Rough figures, taken from calculations and perturbed at random.

With approximate DFT-r2SCAN, the upper bound on the migration barrier (in all three dimensions) for Zn_i migration in α-quartz silica (charge state +2) is about 1.4 eV.
In approximate DFT-r2SCAN, the binding energy (positive if they attract) (O_i(0) + O_i(+1) → O_i–O_i(+1)) associated with interstitial oxygen paired with interstitial oxygen (O_i–O_i) in α-alumina is 0.61 eV.
We report the approximate DFT-HSE06 transition level above valence band (-1/-2) for substitutional sulfur paired with substitutional sulfur (S_C–S_C) in diamond (carbon) as about 4.51 eV.
Density functional theory with approximate DFT-r2SCAN puts the migration barrier (in all three dimensions) for V_O-mediated S_O diffusion in tetragonal strontium titanate (charge state +2) at 1.1 eV.
Note that the approximate r2SCAN (VASP, relaxed) shift of the electron barrier for substitutional In on Si site 3 (2 Ti and 3 Si neighbors) in layer 1 of the a-Ti0.50Si0.50/Si interface (sample 10) is -0.04 eV.
The approximate PBE0 functional places the binding energy (positive if they attract) (Cl_O(-1) + F_O(-1) → Cl_O–F_O(-2)) for a chlorine substitutional on oxygen paired with a fluorine substitutional on oxygen (Cl_O–F_O) in corundum (alumina) (remark: the host may rearrange around Cl_O(-1)) at about 1.76 eV.
Entry for V_S-mediated N_S diffusion in bulk 2H-molybdenum disulfide (charge state -1, unpaired electrons: 2): approximate DFT-HSE06 top of the highest hop in which the guest moves = about 3.1 eV.
For reference, the approximate r2SCAN (VASP, relaxed) segregation energy from the bulk for a-Ti0.50Si0.50/Si contact sample #10 with Si-site Se in the film (site #9, neighbors 5 × Ti, 1 × Si) is about -1.61 eV.
Property: migration barrier (in all three dimensions); system: Ge_i migration in bixbyite indium oxide (charge state +4) (remark: r2SCAN's barrier changed by -0.67 eV from the smaller supercell to the larger, so it may not be converged in the cell's size); approximate DFT-HSE06 value: about 1.23 eV.
Within approximate DFT-r2SCAN, the activation energy of diffusion for vanadium migration by the vacancy mechanism in Nb (Im-3m, bcc, on Nb's site, paired with a vacancy of Nb) comes to about 3.97 eV.
The entry for GaN/In0.1875Al0.0625Ga0.75N on ZnO(0001) records the approximate HSE06 + spin-orbit coupling electron barrier from the first layer into the second as -0.58 eV.
Approximate DFT-r2SCAN | the interface of In0.25Ga0.75As grown on (001) GaAs | valence band offset (In0.25Ga0.75As less GaAs) | about 0.15 eV
